formula & space group & system & method & remark & result \\
\hline
Mn$_{5}$Co$_{4}$Au$_{4}$Sn & Cmmm, No. 65 & - & ML-r²SCAN & - & predicted band gap 0.0 eV \\
Zr3NiMgAuZn3 & P-6 & - & ML-r²SCAN & - & plasma frequency 2.9 eV \\
Pd3Au2Bi & P4/mmm & (001) surface & ML-PBEsol & - & work function 4.4 eV \\
SrTiO3/KTa0.75Nb0.25O3 on SrTiO3(001) & - & - & an ML model of a dielectric-dependent hybrid + spin-orbit coupling & this method failed a lab check & hole barrier from the first layer into the second 0.4 eV \\